Predictions of a model fitted to DFT for known or invented materials (not first-principles results)

With ML-r2SCAN+rVV10, we obtain for amorphous In42Sn33Si25 oxide (remark: a learned potential made the glass) a ρ of 5.66 g/cm^3.
Calculations on glassy B0.52Sr0.48O1.26 with ML-r2SCAN+rVV10 (remark: a learned potential made the glass) yield a ρ of 3.62 g/cm^3.
With ML-r2SCAN+rVV10, we obtain for glassy Ga0.75Sn0.25O1.625 (remark: a learned potential made the glass) a ρ of 5.71 g/cm^3.
With ML-DFT-r2SCAN, we obtain for amorphous Zr37Y30Cu33 (remark: a learned potential made the glass) a ρ of 6.14 g/cm^3.
Calculations on glassy Hf0.69Al0.19Si0.12O1.905 with ML-r2SCAN+rVV10 (remark: a learned potential made the glass) yield a ρ of 7.67 g/cm^3.
With ML-r2SCAN+rVV10, we obtain for glassy La0.45Hf0.39Si0.16O1.775 (remark: a learned potential made the glass) a ρ of 6.88 g/cm^3.
Calculations on glassy Zn0.47Fe0.2Ta0.16N0.17 with ML-DFT-r2SCAN (remark: a learned potential made the glass) yield a ρ of 9.07 g/cm^3.
Calculations on amorphous Mg51Sb22Se27 with ML-r2SCAN+rVV10 (remark: a learned potential made the glass) yield a ρ of 3.95 g/cm^3.
Calculations on glassy silicon boron scandium oxynitride (B/(Si+B+Sc) = 0.15, Sc/(Si+B+Sc) = 0.07, N/(N+O) = 0.26) with ML-r2SCAN+rVV10 (remark: a learned potential made the glass) yield a ρ of 2.47 g/cm^3.
Calculations on glassy Cu0.23Ti0.1Te0.2Se0.47 with ML-r2SCAN+rVV10 (remark: a learned potential made the glass) yield a ρ of 5.17 g/cm^3.
Calculations on melt-quenched amorphous Ti0.36Ni0.24Ta0.15B0.25 with ML-DFT-r2SCAN (remark: a learned potential made the glass) yield a ρ of 8.02 g/cm^3.
Calculations on glassy Al0.36Si0.34B0.17Ca0.13O1.605 with ML-r2SCAN+rVV10 (remark: a learned potential made the glass) yield a ρ of 2.54 g/cm^3.
With ML-r2SCAN+rVV10, we obtain for glassy Nb0.46Bi0.43Ba0.11O1.905 (remark: a learned potential made the glass) a ρ of 6.39 g/cm^3.
Calculations on glassy lanthanum titanium silicon barium oxynitride (Ti/(La+Ti+Si+Ba) = 0.23, Si/(La+Ti+Si+Ba) = 0.16, Ba/(La+Ti+Si+Ba) = 0.12, N/(N+O) = 0.11) with ML-r2SCAN+rVV10 (remark: a learned potential made the glass) yield a ρ of 5.25 g/cm^3.
Calculations on glassy boron silicon oxynitride (Si/(B+Si) = 0.02, N/(N+O) = 0.2) with ML-r2SCAN+rVV10 (remark: a learned potential made the glass) yield a ρ of 2.05 g/cm^3.
With ML-r2SCAN+rVV10, we obtain for glassy Zn0.42Sn0.3Si0.28O1.58 (remark: a learned potential made the glass) a ρ of 4.94 g/cm^3.
With ML-r2SCAN+rVV10, we obtain for glassy aluminum hafnium oxynitride (Hf/(Al+Hf) = 0.45, N/(N+O) = 0.44) (remark: a learned potential made the glass) a ρ of 6.73 g/cm^3.
With ML-DFT-r2SCAN, we obtain for melt-quenched amorphous Co0.65Fe0.23Si0.12 (remark: a learned potential made the glass) a ρ of 8.05 g/cm^3.
Calculations on glassy Hf0.4Ca0.31Zn0.25P0.04O1.46 with ML-r2SCAN+rVV10 (remark: a learned potential made the glass) yield a ρ of 6.36 g/cm^3.
Calculations on glassy Zr0.54W0.25N0.21 with ML-DFT-r2SCAN (remark: a learned potential made the glass) yield a ρ of 9.26 g/cm^3.
With ML-r2SCAN+rVV10, we obtain for glassy Ge0.17As0.18Te0.46S0.19 (remark: a learned potential made the glass) a ρ of 4.76 g/cm^3.
With ML-r2SCAN+rVV10, we obtain for amorphous Ge52Ag24Te17Se7 (remark: a learned potential made the glass) a ρ of 6.33 g/cm^3.
Calculations on glassy Sc0.83Hf0.17O1.58 with ML-r2SCAN+rVV10 (remark: a learned potential made the glass) yield a ρ of 4.98 g/cm^3.
Calculations on glassy zirconium lutetium oxynitride (Lu/(Zr+Lu) = 0.48, N/(N+O) = 0.24) with ML-r2SCAN+rVV10 (remark: a learned potential made the glass) yield a ρ of 7.39 g/cm^3.
Calculations on glassy Zn0.88In0.07Ga0.05Ox with ML-r2SCAN+rVV10 (remark: a learned potential made the glass) yield a ρ of 5.63 g/cm^3.
With ML-r2SCAN+rVV10, we obtain for glassy Ge0.27Se0.04S0.69 (remark: a learned potential made the glass) a ρ of 2.61 g/cm^3.
Calculations on melt-quenched amorphous Ti0.39Nb0.39La0.22 with ML-DFT-r2SCAN (remark: a learned potential made the glass) yield a ρ of 6.46 g/cm^3.
Calculations on amorphous La41Pb32Hf15Bi12 oxide with ML-r2SCAN+rVV10 (remark: a learned potential made the glass) yield a ρ of 7.57 g/cm^3.
Calculations on glassy In0.34Ga0.25Si0.24Zn0.17O1.535 with ML-r2SCAN+rVV10 (remark: a learned potential made the glass) yield a ρ of 5.11 g/cm^3.
Calculations on amorphous Si51La43P6 oxide with ML-r2SCAN+rVV10 (remark: a learned potential made the glass) yield a ρ of 4.34 g/cm^3.
With ML-r2SCAN+rVV10, we obtain for amorphous P66Ti23Sc11 oxide (remark: a learned potential made the glass) a ρ of 2.89 g/cm^3.
With ML-r2SCAN+rVV10, we obtain for glassy Ge0.7Ti0.19Ta0.11O2.055 (remark: a learned potential made the glass) a ρ of 4.13 g/cm^3.